Formula	Theory	Remark	Result
Hf<sub>0.91</sub>La<sub>0.09</sub>O<sub>1.96</sub> glass	ML-r²SCAN+rVV10	a learned potential made the glass	mass per unit volume 9.19 g/cc
trigonal BaMg<sub>2</sub>Sb<sub>2</sub>(10-11)/orthorhombic InSbS<sub>3</sub>(001)	ML-r²SCAN+rVV10	this method failed a lab check	work of separation W<sub>sep</sub> 0.36 J m-2